Surrogate-model predictions

* diamond, first-neighbour pair formed by one Bi atom in place of a host C atom and one Au atom in place of a host C atom: ML-estimated HSE06 pair binding energy for a Fermi level at the valence band's top 2.19 eV
* 4H-SiC, Cl_C-N_Si complex: ML-estimated HSE06 fixed-charge binding energy (q = +2) 3.54 eV